Surrogate-model predictions

We ran ML-predicted HSE06 on substitutional Fe on the Ga sublattice next to a C interstitial in wurtzite GaN and found that its complex binding energy with E_F at mid-gap is 0.82 eV.